Surrogate-model predictions

Crystal & Space group & Case & Functional & Remark & Result \\
\hline
monoclinic HfO2 & P21/c, no. 14 & lanthanum-phosphorus pair (La_Hf–P_Hf) & ML-predicted hybrid DFT (HSE06) & shallow levels aren't counted & (1+/0) donor level above the valence band 0.83 eV \\
4H-SiC & - & gold-lutetium pair (Au_Si–Lu_C) & surrogate hybrid DFT (HSE06) & - & binding energy Eb for (Au_Si–Lu_C) (q = +2) formed from Au_Si (q = 0) + Lu_C (q = +2) (positive if bound) 2.85 eV \\
alpha-Al2O3 & R-3c, no. 167 & iron-silicon pair (Fe_Al–Si_Al) & surrogate hybrid DFT (HSE06) & shallow levels aren't counted & (2+/1+) double donor level above the valence band 0.69 eV \\
GaN & P63mc & Fe migration by the interstitial mechanism, wurtzite, charge +3 & surrogate DFT (r2SCAN) & - & migration barrier 1.55 eV \\
hafnium zirconium oxide HfZrO4 & Pc, no. 7 & Al_i migration, ordered ferroelectric, singly positive & ML-estimated hybrid DFT (HSE06) & - & migration barrier 2.06 eV \\
alpha-quartz SiO2 & P3221, no. 154 & niobium-fluorine pair (Nb_Si–F_i) & estimated hybrid DFT (HSE06) & shallow levels aren't counted & acceptor ionization energy (0/1-) 5.81 eV \\
baddeleyite (ZrO2) & - & silver-barium pair (Ag_Zr–Ba_Zr) & surrogate hybrid DFT (HSE06) & - & binding energy Eb for neutral defects (positive if bound) 1.37 eV \\
diamond cubic Si & Fd-3m & interstitial C next to interstitial vanadium (V, which isn't a vacancy) & estimated hybrid DFT (HSE06) & shallow levels aren't counted & (1+/0) donor level above the valence band 0.77 eV \\